Estimated by a model fitted to DFT

Calculations on Ti migration by the interstitial mechanism in ZnS (space group F-43m) (zinc-blende, charge 0) with estimated r2SCAN yield a migration barrier of 1.16 eV.

With ML-predicted r2SCAN, we obtain for P_i diffusion in Al2O3 (space group R-3c) (corundum, q=+3) a migration barrier of 2.79 eV.

Calculations on Be migration by the interstitial mechanism in ZnTe (space group F-43m) (zinc-blende, charge +2) with surrogate r2SCAN yield a migration barrier of 0.52 eV.

Calculations on I_i diffusion in HfSiO4 (space group I4_1/amd) (zircon-type, q=-1) with surrogate HSE06 yield a migration barrier of 0.35 eV.

With ML-predicted r2SCAN, we obtain for Sb_i diffusion in ZnSe (space group F-43m) (zinc-blende, q=+3) a migration barrier of 1.12 eV.

With estimated r2SCAN, we obtain for S_i diffusion in GeO2 (space group P4_2/mnm) (rutile, q=0) a migration barrier of 0.8 eV.

With ML-HSE06, we obtain for Mn migration by the interstitial mechanism in ZrO2 (space group P42/nmc) (tetragonal, charge +4) a migration barrier of 2.09 eV.

With ML-predicted HSE06, we obtain for Bi migration by the interstitial mechanism in CaF2 (space group Fm-3m) (fluorite-type, charge -1) a migration barrier of 0.94 eV.

With surrogate HSE06, we obtain for Pd_i diffusion in SiO2 (space group P3_221) (α-quartz, q=+2) a migration barrier of 0.52 eV.

Calculations on Ge_i diffusion in Ga2O3 (space group C2/m) (β-phase, q=0) with surrogate r2SCAN yield a migration barrier of 0.56 eV.